Surrogate-model predictions

formula & functional & remark & work of separation W$_{sep}$ [J/m²] \\
\hline
Ti$_5$Si$_3$(10$\bar{1}$1) [P6$_3$/mcm] on a ZrB$_2$(11$\bar{2}$0) [P6/mmm] substrate & ML-predicted r2SCAN+rVV10 & - & 4 \\
TaO$_2$(101) [P4$_2$/mnm] on a Nb$_5$Ge$_3$(101) [I4/mcm] substrate & ML-predicted r2SCAN+rVV10 & - & 2.8 \\
Fm-3m Rb2TeCl6(110) on I-42d CuAlS2(110) & ML-predicted r2SCAN+rVV10 & - & 0.4 \\
Y$_2$C$_3$(100) [I$\bar{4}$3d] on a Hf(0001) [P6$_3$/mmc] substrate & ML-predicted r2SCAN+rVV10 & - & 3.5 \\
Ba(110)/TaN-ended ε-TaN-type TaN(11$\bar{2}$1) interface & ML-predicted r2SCAN+rVV10 & this method has passed no lab check, and failed one on pairs that react & 2 \\
Ga$_2$O$_3$(01$\bar{1}$2) [R$\bar{3}$c] on a BeSe(100) [F$\bar{4}$3m] substrate & ML-predicted r2SCAN+rVV10 & - & 2 \\
Ho(0001) [P6$_3$/mmc] on a RuGa$_2$(001) [Fddd] substrate & ML-predicted r2SCAN+rVV10 & this method failed a lab check: work of separation & 3.3 \\
Ti$_3$AlN(110) [Pm$\bar{3}$m] on an InGaAs$_2$(112) [P$\bar{4}$m2] [zincblende (110)] substrate & ML-predicted r2SCAN+rVV10 & this method failed a lab check: work of separation & 3.2 \\
NbRh$_3$(100) [Pm$\bar{3}$m] on a Ba$_3$TiS$_5$(001) [I4/mcm] substrate & ML-predicted r2SCAN+rVV10 & this method failed a lab check: work of separation & 1.6 \\
Na(111) [Im$\bar{3}$m] on a Cu(100) [Fm$\bar{3}$m] substrate & ML-predicted r2SCAN+rVV10 & - & 1.2 \\
MgO(100) [Fm$\bar{3}$m] on a SrCuAs(10$\bar{1}$0) [P6$_3$/mmc] substrate & ML-predicted r2SCAN+rVV10 & - & 0.7 \\
HfB$_2$(10$\bar{1}$1) [P6/mmm] on a Mo(111) [Im$\bar{3}$m] substrate & ML-predicted r2SCAN+rVV10 & - & 4 \\